Estimates, from a fitted model

Table. ML-estimated Hill shear modulus [gigapascals].
In1.8Al0.2O3 67
CoRuO3 69
Fe0.96Nb0.04 80
Y0.99Ca0.01CrO3 107
Nd2N5 51
Ba0.92Ni4Sn6.33Sb5.67 44.0
FeCa2F6 34.6
GeSiIr 55
Gd2O2.55S0.45 68
Fe2AlSe2 23.6
TbO2Rh2C 57
CaCrGe2O6 60
Y2Se3 25.8
Si2Rh 49.0
Mn2.54Fe0.46O4 51
SrPr2Dy2O7 66
Co3In 46.5
Co0.8487Pt0.0943Zr 46.9
Ba2InFe3O7 55
ScMn2B2 114
Mn2GeN 70
NdGdGe2O7 47.0
Rb2Co4O5 21.9
Tb0.8Gd0.2 22.2
SrFeSb 28.5
BaMoF6 (R-3, no. 148) 20.1
AuI3 (Cmcm, no. 63) 6.9
Li9BSb4 18.9
NiH2 60
Ta3Nb3Au 75
CsCuRu2 18.9
Ir3C 155